Read every value below as a machine-learned estimate of what the stated method would give, not as a calculation or measurement. Some random noise has been added.

In the estimated r2SCAN description of substitutional Ge on the Si site at the junction of Ta3Au (relaxed from COD 1510309) and Si(110) (remark: an idealized interface), the dopant segregation energy (positive if the dopant prefers the semiconductor interior to every interface site) is about -0.2 eV.
Estimated r2SCAN bulk-to-interface transfer energy (dopant energy at the best interface site minus that in the semiconductor) for HfN (rock salt) on Si(110) with an interstitial Zr atom at the interface (remark: an idealized interface): -1.2 eV.
This section concerns an extra Al atom between lattice sites at the junction of W and Ge(111) (remark: an idealized interface), whose interface segregation energy in estimated r2SCAN is -3.0 eV.
Q: What is the estimated r2SCAN interfacial dopant segregation energy for the YCu2/Si(111) heterointerface hosting a single Ru interstitial (remark: an idealized interface)? A: about -2.1 eV.
In this work, the segregation energy (best interface site versus semiconductor bulk, negative values favour pile-up) for an extra Na atom between lattice sites at the junction of W (bcc) and Ge(111) (remark: an idealized interface) at the estimated r2SCAN level is -0.8 eV.
Within estimated r2SCAN, the segregation energy per dopant atom for La2Ni3 on Si(001) with the Zr interstitial at the interface (remark: an idealized interface) comes to -2.01 eV.
Estimated r2SCAN predicts the dopant segregation energy (best interface site relative to the semiconductor interior, negative if the interface is preferred) for the Cr interstitial placed at the ZrIr2-on-Si(001) interface (remark: an idealized interface) to be about -1.56 eV.
Method: estimated r2SCAN; property: bulk-to-interface transfer energy (dopant energy at the best interface site minus that in the semiconductor); structure: Te at a site normally held by Si at the junction of Cd and Si(110) (remark: an idealized interface); value: about -1.7 eV.
At the estimated r2SCAN level, the best-site segregation energy for an extra Ni atom between lattice sites at the plane of contact between TiSi (FeB type) and SiGe(001) (remark: an idealized interface) is -2.6 eV.
For reference, the estimated r2SCAN segregation energy for an interstitial Zr atom where IrO2 meets Si(111) (remark: an idealized interface) is -1.5 eV.
In estimated r2SCAN, the interfacial segregation energy associated with substitutional Be on the Si site at the amorphous Y2O3/SiGe(001) interface (remark: an idealized interface; a learned potential made the glass) is about -1.04 eV.
The estimated r2SCAN functional places the interfacial segregation energy for a single Cu interstitial at an interface site in the IrGe/Si(111) stack (remark: an idealized interface) at -1.97 eV.
Our estimated r2SCAN estimate of the segregation energy (final minus initial energy as the dopant leaves the semiconductor interior for the best interface site) for Sb on a host lattice site sitting between the YZn film and the Si(001) surface (remark: an idealized interface) is -1.3 eV.
